Properties predicted by machine learning for possibly hypothetical materials (not first-principles results)

the InGaAs2(001)/ZrRuSi interface was studied in ML-r2SCAN with HSE06 band edges (remark: this method failed a lab check), where its n-type Schottky barrier equals -0.10 eV.